Surrogate-model predictions

indium gallium zinc oxide (P2/m, No. 10), P$_{O}$-Ta$_{In}$ associate, modeled as an ordered alloy / ML-predicted HSE06 / pair binding energy (positive = bound) for P$_{O}^{•••••}$ + Ta$_{In}^{••}$ → (P$_{O}$-Ta$_{In}$)$^{•••••••}$: -2.14 eV
hexagonal gallium(III) nitride, Ni$_{Ga}$-v$_{Ga}$ associate / ML-predicted HSE06 / pair binding energy (positive = bound) for Ni$_{Ga}^{×}$ + v$_{Ga}^{•}$ → (Ni$_{Ga}$-v$_{Ga}$)$^{•}$: 0.77 eV